Crystal; Symmetry; Theory; Elastic constant (C66) [GPa]
magnesium beryllium zinc sulfide (Mg2BeZnS4); Pm; ML-r2SCAN; 25.0
LaLiO3; C2/c; ML-r2SCAN; 47.7
CuScZrS4; Imma; ML-r2SCAN; 29.1
N14H10O2; P-1; ML-r2SCAN+rVV10; 11.8
Cd12SiAg2Hg4Te19; I-42m; ML-r2SCAN+rVV10; 17.9
MgFeAg2P2Rh5; P2/m; ML-r2SCAN; 73.5
YMnBi2Pd9; Pbcm; ML-r2SCAN; 45.7
beryllium cobalt iridium carbide (Be3Co3IrC); Cmm2; ML-r2SCAN; 117.0